Neural-network predictions for materials that may not exist (not simulated directly)

When Mn dissolved in Ag at 400 K is calculated with ML-r²SCAN, the intergranular segregation free energy is -0.02 eV.

We ran ML-r²SCAN on W dissolved in Pd at 750 K and found that its intergranular segregation free energy is -0.15 eV.

We ran ML-r²SCAN on Mg dissolved in Ti at 600 K and found that its intergranular segregation free energy is -0.17 eV.

We ran ML-r²SCAN on Ta dissolved in Al at 700 K and found that its intergranular segregation free energy is -0.31 eV.

When Be dissolved in Rh at 900 K is calculated with ML-r²SCAN, the intergranular segregation free energy is -0.58 eV.

When V dissolved in Al at 600 K is calculated with ML-r²SCAN, the intergranular segregation free energy is -0.22 eV.

When Hf dissolved in Pd at 800 K is calculated with ML-r²SCAN, the intergranular segregation free energy is 0.00 eV.

When B dissolved in Ni at 400 K is calculated with ML-r²SCAN, the intergranular segregation free energy is -1.62 eV.

We ran ML-r²SCAN on K dissolved in Ru at 750 K and found that its intergranular segregation free energy is -1.70 eV.

When Be dissolved in W at 900 K is calculated with ML-r²SCAN, the intergranular segregation free energy is -1.81 eV.

We ran ML-r²SCAN on Br dissolved in Pt at 700 K and found that its intergranular segregation free energy is -0.96 eV.

When W in Al at 400 K is calculated with ML-r²SCAN, the intergranular segregation free energy is -0.37 eV.